Estimates for ideal, clean interfaces

At the ML-predicted r2SCAN+rVV10 level, the cubic LaBi(100)/orthorhombic NiGe(001) interface shows a work of separation (WoS) of 1.34 J m-2. At the ML-predicted r2SCAN+rVV10 level, the hexagonal YCu₅(0001)/cubic Li(111) interface shows a work of separation (WoS) of 2.33 J m-2. At the ML-predicted r2SCAN+rVV10 level, the tetragonal ZnSb₂O₆(100)/cubic PbTe(110) interface shows a work of separation (WoS) of 0.92 J m-2. According to ML-predicted r2SCAN+rVV10, the cubic AuZn(100)/hexagonal YInO₃(101̄0) interface (remark: this method failed a lab check: work of separation) has a work of separation (WoS) of 1.67 J m-2. According to ML-predicted r2SCAN+rVV10, the cubic SrTl(110)/tetragonal PbTiO₃(100) interface (remark: this method failed a lab check: work of separation) has a work of separation (WoS) of 1.59 J m-2. According to ML-predicted r2SCAN+rVV10, the tetragonal SmSF(001)/trigonal Sm₂O₂S(011̄1) interface has a work of separation (WoS) of 0.99 J m-2. According to ML-predicted r2SCAN+rVV10, the hexagonal Y₅Ge₃(101̄0)/cubic Ti₃AlN(100) interface has a work of separation (WoS) of 2.44 J m-2. According to ML-predicted r2SCAN+rVV10, the hexagonal CrSi₂(101̄0)/rhombohedral KLuS₂(0001) interface has a work of separation (WoS) of 0.39 J m-2.